Surrogate-model predictions

With surrogate r²SCAN+rVV10, we obtain for I4<sub>1</sub>md NbAs(101) on a Fm-3m LaTe(100) substrate a separation work of 1.96 J/m2.

With surrogate r²SCAN+rVV10, we obtain for Fm-3m CeO<sub>2</sub>(110) on a R-3m TlBiS<sub>2</sub>(10-14) substrate a separation work of 0.69 J/m2.

With surrogate r²SCAN+rVV10, we obtain for I4/mmm Mn<sub>2</sub>Au(110) on a P4<sub>2</sub>/mnm MgF<sub>2</sub>(101) substrate (remark: this method failed a lab check: work of separation) a separation work of 0.53 J/m2.

Calculations on I4/mcm Hf2Si(211) on Fm-3m Au(100) with surrogate r²SCAN+rVV10 yield a separation work of 3.58 J/m2.

With surrogate r²SCAN+rVV10, we obtain for I4/mcm Pt<sub>3</sub>Ge(211) on a P4/mmm MnIr(101) substrate a separation work of 3.86 J/m2.

Calculations on P-3m1 Co<sub>2</sub>AlSi<sub>2</sub>(0001) on a R-3m PdCoO<sub>2</sub>(01-12) substrate with surrogate r²SCAN+rVV10 yield a separation work of 2.25 J/m2.

With surrogate r²SCAN+rVV10, we obtain for Fm-3m HfN(100) on a P6<sub>3</sub>/mmc AuSn(0001) substrate a separation work of 2.02 J/m2.

Calculations on Fd-3m LaNi<sub>2</sub>(110) on a Pm-3n V<sub>3</sub>Sb(100) substrate with surrogate r²SCAN+rVV10 yield a separation work of 3.11 J/m2.

With surrogate r²SCAN+rVV10, we obtain for Pm-3m TlCl(110) on a F-43m AlP(100) substrate a separation work of 0.89 J/m2.

Calculations on Pnma PdGe(111) on a P-3m1 PtSe<sub>2</sub>(0001) substrate with surrogate r²SCAN+rVV10 yield a separation work of 0.97 J/m2.

Calculations on P6<sub>3</sub>/mmc AlTi<sub>4</sub>N<sub>3</sub>(0001) on a Pm-3m LaPd<sub>3</sub>(111) substrate with surrogate r²SCAN+rVV10 yield a separation work of 3.78 J/m2.

With surrogate r²SCAN+rVV10, we obtain for I4/mmm Y2BiO2(001) on P31c Si3N4(10-10) (remark: this method failed a lab check: work of separation) a separation work of 3.02 J/m2.

With surrogate r²SCAN+rVV10, we obtain for Fm-3m Pb(100) on Fm-3m CoSi2(110) a separation work of 1.61 J/m2.

Calculations on I4/mmm Ba<sub>2</sub>ZrO<sub>4</sub>(001) on a Fm-3m SrS(100) substrate with surrogate r²SCAN+rVV10 yield a separation work of 1.21 J/m2.

Calculations on Cmcm NiB(111) on a Pnma BaH<sub>2</sub>(100) substrate with surrogate r²SCAN+rVV10 (remark: this method failed a lab check: work of separation) yield a separation work of 1.71 J/m2.

Calculations on Cmcm ZrSi(010) on a P-43m Cu<sub>3</sub>NbS<sub>4</sub>(100) substrate with surrogate r²SCAN+rVV10 (remark: this method failed a lab check: work of separation) yield a separation work of 1.27 J/m2.

With surrogate r²SCAN+rVV10, we obtain for P6<sub>3</sub>/mmc Lu(10-11) on an I4<sub>1</sub>md NbAs(101) substrate a separation work of 3.94 J/m2.

With surrogate r²SCAN+rVV10, we obtain for P6<sub>3</sub>/mmc ZrNi<sub>3</sub>(0001) on a Pmc2<sub>1</sub> AlInN<sub>2</sub>(100) [wurtzite (11-20)] substrate (remark: this method failed a lab check: work of separation) a separation work of 2.68 J/m2.

With surrogate r²SCAN+rVV10, we obtain for Pa-3 PtAs<sub>2</sub>(100) on a P4/nmm PrOBr(001) substrate a separation work of 0.58 J/m2.

With surrogate r²SCAN+rVV10, we obtain for P6<sub>3</sub>/mmc Ta<sub>4</sub>AlC<sub>3</sub>(0001) on a Fd-3m LaRh<sub>2</sub>(100) substrate a separation work of 4.15 J/m2.

Calculations on P6/mmm ThIr<sub>5</sub>(0001) on a P2<sub>1</sub>/m Pt<sub>6</sub>Si<sub>5</sub>(001) substrate with surrogate r²SCAN+rVV10 yield a separation work of 4.89 J/m2.

Calculations on P4/mmm TaRu(101) on a R-3m CuRhO<sub>2</sub>(10-14) substrate with surrogate r²SCAN+rVV10 (remark: this method failed a lab check: work of separation) yield a separation work of 4.33 J/m2.

Calculations on Pnma PtSi(100) on a P6<sub>3</sub>/mmc Mg(10-10) substrate with surrogate r²SCAN+rVV10 yield a separation work of 2.41 J/m2.

With surrogate r²SCAN+rVV10, we obtain for C2/m TiO(001) on a P-6m2 WN(0001) substrate a separation work of 4.23 J/m2.

Calculations on the interface between Tl(0001) and TaN-terminated TaN(0001) (ε-TaN structure) with surrogate r²SCAN+rVV10 (remark: this method has passed no lab check, and failed one on pairs that react) yield an ideal work of separation (W<sub>sep</sub>) of 1.16 J/m2.

Calculations on P6<sub>3</sub>/mcm Ti<sub>5</sub>Si<sub>3</sub>(0001) on a Pm-3m SmRh(111) substrate with surrogate r²SCAN+rVV10 yield a separation work of 3.73 J/m2.

Calculations on Fm-3m YN(100) on a P4<sub>2</sub>/mnm NiF<sub>2</sub>(100) substrate with surrogate r²SCAN+rVV10 yield a separation work of 0.78 J/m2.

With surrogate r²SCAN+rVV10, we obtain for I-42d CuAlS<sub>2</sub>(110) on a P4<sub>2</sub>/nmc HfO<sub>2</sub>(001) substrate a separation work of 1.27 J/m2.

Calculations on Fm-3m Ir(111) on a R-3m NaN<sub>3</sub>(01-12) substrate with surrogate r²SCAN+rVV10 (remark: this method failed a lab check: work of separation) yield a separation work of 0.71 J/m2.

With surrogate r²SCAN+rVV10, we obtain for P4/nmm PaAs<sub>2</sub>(001) on a Pnma SrNbO<sub>3</sub>(010) substrate a separation work of 1.8 J/m2.

Calculations on Fm-3m ErSb(100) on Pm-3m RbGeI3(100) with surrogate r²SCAN+rVV10 (remark: this method failed a lab check: work of separation) yield a separation work of 0.51 J/m2.

Calculations on Pnma Co<sub>2</sub>Si(101) on an I4<sub>1</sub>/a HfGeO<sub>4</sub>(103) substrate with surrogate r²SCAN+rVV10 (remark: this method failed a lab check: work of separation) yield a separation work of 2.19 J/m2.